Ga5Ag in R3m; ML-r2SCAN; formation energy per atom: 0.11 eV per atom